Neural-network predictions for known or invented materials (not simulated directly)

Crystal & Space group & Theory & Worst-axis resistivity scaling figure of merit ρ0 × λ [×10⁻¹⁶ Ω m²] \\
\hline
EuAuBi & P63/mmc & ML-r²SCAN+rVV10 & 163 \\
Ag4AlGa16Pd & Imma, no. 74 & ML-r2SCAN & 20.0 \\
Ca6In3Ga4Pt4 & P4/mmm & ML-r2SCAN & 60 \\
Ru3Si2Y & P6/mmm, no. 191 & ML-r2SCAN & 22.5 \\
Al12CuNiOs6 & P4/mmm, no. 123 & ML-r2SCAN & 50.1 \\
AlP2Sb4SeY6 & C2, no. 5 & ML-r²SCAN+rVV10 & 84 \\
Ca2Sc4Sn3 & Cmce, no. 64 & ML-r2SCAN & 90 \\
CuHf5Sb3 & P6_3/mcm, no. 193 & ML-r2SCAN & 35.2 \\
Ag5AuSn & I-4m2, no. 119 & ML-r2SCAN & 14.4 \\
AuSc2Si3 & Fmmm, no. 69 & ML-r2SCAN & 32.2 \\
FPd4Sc2Sn & Cmcm, no. 63 & ML-r2SCAN & 37.0 \\
AlPt5Zn2 & Pbam, no. 55 & ML-r2SCAN & 20.6 \\